Crystal & Symmetry & System & Method & Result \\
\hline
Bi$_{2}$CoHf$_{2}$Rh & Fmm2, No. 42 & evaluated at temperature T = 300 K & ML-r2SCAN & κ$_{L}$ (isotopically pure) 7 W/m·K \\
lanthanum(001) on top of alumina(11−20) (corundum type) & - & - & ML-r²SCAN+rVV10 with HSE06 band edges & n-SBH 2.5 eV \\